To the reader: each result here is what a machine-learned model estimates the named functional would give, not a calculation or measurement. Some random noise has been added.

Result for the P-on-Si substitution at the interface of Si3Ge(001) with an overlayer of amorphous Sc2O3 (remark: an idealized interface; a learned potential made the glass), ML-estimated r2SCAN level, best-site segregation energy: about -1.1 eV.
For Sb on a host lattice site at the plane of contact between Li and Si(111) (remark: an idealized interface), the interfacial segregation energy (energy at the preferred interface site, taking the semiconductor interior as zero) expected from ML-estimated r2SCAN is about -1.5 eV.
For the dopant segregation energy for the Nb interstitial at the junction of ScNiSi (relaxed from COD 1523283) and Si(111) (remark: an idealized interface), the ML-estimated r2SCAN value is -0.4 eV.
Result for the Sn/Si(110) interface with the In_Si substitutional defect (remark: an idealized interface), ML-estimated r2SCAN level, dopant segregation energy: -1.10 eV.
For the amorphous HfO2/Si3Ge(001) heterointerface hosting interstitial Ni (remark: an idealized interface; a learned potential made the glass), the ML-estimated r2SCAN energy of segregation (dopant at the optimal interface site minus dopant in the semiconductor) is 0.0 eV.
Within the ML-estimated r2SCAN approximation, the interface segregation energy for one Mn atom in an interstitial position at an interface site in the Cr3Si (A15)/Si(110) stack (remark: an idealized interface) takes the value -3.0 eV.
What does ML-estimated r2SCAN give for the segregation energy (negative when the best interface site is more stable than a site inside the semiconductor) of interstitial vanadium at the Si(001) face beneath a layer of Ni2In3 (remark: an idealized interface)? -1.7 eV.
Checked the ML-estimated r2SCAN interfacial segregation energy (energy at the preferred interface site, taking the semiconductor interior as zero) for NbRh3 on Si(001) with Ge substituting for Si at the interface (remark: an idealized interface) and got about 0.3 eV.
Method: ML-estimated r2SCAN; property: segregation energy; structure: a single As atom replacing Ge in the interfacial region of Nb3Ga (relaxed from COD 1522559)/Ge(110) (remark: an idealized interface); value: about -1.5 eV.
